K2CO3 in P21/c
functional: ML-DFT-r2SCAN
estimated band gap E_g: 4.52 eV

In0.125Ga0.875As0.9375P0.0625/GaAs heterojunction on a (001) GaP substrate
functional: ML-HSE06 + SOC
remark: this method failed a lab check
VBO (In0.125Ga0.875As0.9375P0.0625 relative to GaAs): 0.03 eV

LaMgO4Y in Cmcm, #63
functional: ML-DFT-r2SCAN
compression modulus: 150 GPa

F8MgPd2 in C2/m, #12
functional: ML-PBE0
estimated band gap E_g: 4.14 eV